# Estimates from a network trained on simulations for possibly hypothetical materials (not first-principles results)

compound  functional  remark  barrier height ΦBn [eV]
rhombohedral Al2O3(0001) with a tetragonal TaP(001) overlayer  ML-r2SCAN+rVV10 with HSE06 band edges  this method failed a lab check  3.43
trigonal SnS2(0001) with an orthorhombic Ta3S2(010) overlayer  ML-r2SCAN+rVV10 with HSE06 band edges  this method failed a lab check  0.29
monoclinic ZrSe3(001) with a monoclinic Cu6Sn5(001) overlayer  ML-r2SCAN+rVV10 with HSE06 band edges  this method failed a lab check  0.25
cubic BaSnO3(110) with a cubic LaBi(100) overlayer  ML-r2SCAN+rVV10 with HSE06 band edges  this method failed a lab check  -0.51
orthorhombic ThS2(001) with a cubic Pt(111) overlayer  ML-r2SCAN+rVV10 with HSE06 band edges  this method failed a lab check  0.56
cubic BaSnO3(100) with a hexagonal MoP(10-10) overlayer, coincidence cell 2  ML-r2SCAN+rVV10 with HSE06 band edges  this method failed a lab check  -0.26
tetragonal GeO2(100) with a cubic MgAu(111) overlayer, coincidence cell 3  ML-r2SCAN+rVV10 with HSE06 band edges  this method failed a lab check  -0.10
orthorhombic ZnSiN2(010) with a tetragonal Nb5Si3(101) overlayer  ML-r2SCAN+rVV10 with HSE06 band edges  this method failed a lab check  2.17
6H SiC(10-10) with a hexagonal WN(10-10) overlayer  ML-r2SCAN+rVV10 with HSE06 band edges  this method failed a lab check  1.28
Fm-3m HfN(100) on P42/mnm GeO2(110)  ML-r2SCAN+rVV10 with HSE06 band edges  this method failed a lab check  0.10
Fm-3m Pd(110) on P42/mnm TiO2(110)  ML-r2SCAN+rVV10 with HSE06 band edges  this method failed a lab check  0.61
Fm-3m Co2FeGa(110) on Pmc21 AlGaN2(010) [wurtzite (10-10)]  ML-r2SCAN+rVV10 with HSE06 band edges  this method failed a lab check  2.12